Estimates, from a fitted model

For each compound: ML-estimated total thermal conductivity [W/(m K)]; ML-estimated shear modulus [gigapascals]; ML-estimated formation enthalpy [eV/atom]; ML-estimated melting point T_m [K]; ML-estimated bulk modulus K [GPa]
Ta4SnSe4 [No. 55] = 1.9 35.3 -0.66 1627 65
Dy2CaO4 [No. 227] = 2.7 62 -3.70 2424 125
HgI1.94Cl0.06 = 0.46 6.2 -0.34 557 13.1
BaSb3Br11 = 0.34 6.9 -1.02 541 13.9
Ag5RbTe3 = 0.19 11.2 -0.34 1039 34.6
Ba2.37La0.001F0.63 = 5.4 6.3 -1.25 1017 11.8
VAg3S4 = 0.8 10.2 -0.42 1043 30.9
Ni0.82Ti0.18CoAs = 2.1 66 -0.35 1291 168